Q: What does ML-r2SCAN give for a-Ni46Hf31Nb15Si8 (remark: a learned potential made the glass; the modulus is about 15% above a fully relaxed glass's)?
A: The Young's modulus is 121 GPa.

Task: estimate the ML-r2SCAN+rVV10 result for non-crystalline 89Al2O3–11Ta2O5 (mol%) (remark: a learned potential made the glass).
Answer: Young's modulus 157 GPa

Q: What does ML-r2SCAN+rVV10 give for amorphous In50Sb13Se24Te13 (remark: a learned potential made the glass)?
A: The Young's modulus is 36.2 GPa.

Task: estimate the ML-r2SCAN+rVV10 result for amorphous As39Sb8Te16Se37 (remark: a learned potential made the glass).
Answer: Young's modulus 17.4 GPa

Task: estimate the ML-r2SCAN+rVV10 result for non-crystalline Mg72Se14Te14 (remark: a learned potential made the glass).
Answer: Young's modulus 43.4 GPa

Task: estimate the ML-r2SCAN+rVV10 result for non-crystalline 64.3Al2O3–14.3Ta2O5–21.4TiO2 (mol%) (remark: a learned potential made the glass).
Answer: Young's modulus 145 GPa

Task: estimate the ML-r2SCAN+rVV10 result for non-crystalline C70N14Si16 (density 2.348 g/cm³) (remark: a learned potential made the glass).
Answer: Young's modulus 211 GPa

Task: estimate the ML-r2SCAN+rVV10 result for non-crystalline Ta0.62La0.38O1.388N0.488 (remark: a learned potential made the glass).
Answer: Young's modulus 98 GPa

Q: What does ML-r2SCAN+rVV10 give for non-crystalline 48.1Ta2O5–51.9SiO2 (mol%) (remark: a learned potential made the glass)?
A: The Young's modulus is 79 GPa.

Task: estimate the ML-r2SCAN+rVV10 result for amorphous In68B21Sr11 oxide (remark: a learned potential made the glass).
Answer: Young's modulus 89 GPa

Q: What does ML-r2SCAN+rVV10 give for amorphous Si98Ir2 oxynitride with 41% N (remark: a learned potential made the glass)?
A: The Young's modulus is 142 GPa.

Q: What does ML-r2SCAN give for amorphous Co80P12Al7B1 (remark: a learned potential made the glass; the modulus is about 15% above a fully relaxed glass's)?
A: The Young's modulus is 159 GPa.

Q: What does ML-r2SCAN give for a-Co53B39Al8 (remark: a learned potential made the glass; the modulus is about 15% above a fully relaxed glass's)?
A: The Young's modulus is 219 GPa.

Q: What does ML-r2SCAN give for a-Ta52Ni30Ti18 (remark: a learned potential made the glass; the modulus is about 15% above a fully relaxed glass's)?
A: The Young's modulus is 126 GPa.

Task: estimate the ML-r2SCAN result for a-Zr41Y22Ti37 (remark: a learned potential made the glass; the modulus is about 15% above a fully relaxed glass's).
Answer: Young's modulus 57 GPa

Q: What does ML-r2SCAN+rVV10 give for non-crystalline 27.4In2O3–39.5ZnO–33.1SiO2 (mol%) (remark: a learned potential made the glass)?
A: The Young's modulus is 92 GPa.

Q: What does ML-r2SCAN+rVV10 give for non-crystalline 64.2SiO2–21.2Al2O3–14.5ZrO2 (mol%) (remark: a learned potential made the glass)?
A: The Young's modulus is 86 GPa.

Q: What does ML-r2SCAN+rVV10 give for non-crystalline Hf0.69Ti0.31O1.195N0.537 (remark: a learned potential made the glass)?
A: The Young's modulus is 159 GPa.

Task: estimate the ML-r2SCAN+rVV10 result for amorphous In57Si26Ni17 oxide (remark: a learned potential made the glass).
Answer: Young's modulus 95 GPa

Q: What does ML-r2SCAN+rVV10 give for non-crystalline Hf0.75Al0.25O1.738N0.091 (remark: a learned potential made the glass)?
A: The Young's modulus is 156 GPa.

Task: estimate the ML-r2SCAN+rVV10 result for non-crystalline 53TiO2–47CaO (mol%) (remark: a learned potential made the glass).
Answer: Young's modulus 92 GPa

Q: What does ML-r2SCAN+rVV10 give for non-crystalline 58SnO2–18.3Ga2O3–23.7ZnO (mol%) (remark: a learned potential made the glass)?
A: The Young's modulus is 123 GPa.

Task: estimate the ML-r2SCAN+rVV10 result for amorphous Y65Zr29Si6 oxide (remark: a learned potential made the glass).
Answer: Young's modulus 119 GPa

Q: What does ML-r2SCAN+rVV10 give for non-crystalline P60H25B9N6 (density 1.908 g/cm³) (remark: a learned potential made the glass)?
A: The Young's modulus is 48.8 GPa.

Q: What does ML-r2SCAN+rVV10 give for non-crystalline La0.77Si0.23O0.947N0.446 (remark: a learned potential made the glass)?
A: The Young's modulus is 81 GPa.

Q: What does ML-r2SCAN give for a-Co63Zr19B18 (remark: a learned potential made the glass; the modulus is about 15% above a fully relaxed glass's)?
A: The Young's modulus is 153 GPa.

Task: estimate the ML-r2SCAN+rVV10 result for amorphous W72Na15Hf13 oxynitride with 25% N (remark: a learned potential made the glass).
Answer: Young's modulus 68 GPa

Task: estimate the ML-r2SCAN+rVV10 result for non-crystalline 63SrO–19.9P2O5–17.1B2O3 (mol%) (remark: a learned potential made the glass).
Answer: Young's modulus 50.1 GPa

Q: What does ML-r2SCAN+rVV10 give for non-crystalline Ge21Sn6Se73 (remark: a learned potential made the glass)?
A: The Young's modulus is 14.4 GPa.

Task: estimate the ML-r2SCAN+rVV10 result for amorphous Mo69Si31 oxynitride with 50% N (remark: a learned potential made the glass).
Answer: Young's modulus 129 GPa

Q: What does ML-r2SCAN+rVV10 give for non-crystalline S30Si18Te52 (remark: a learned potential made the glass)?
A: The Young's modulus is 15.3 GPa.

Task: estimate the ML-r2SCAN+rVV10 result for amorphous Sc72Al21Ni7 oxide (remark: a learned potential made the glass).
Answer: Young's modulus 138 GPa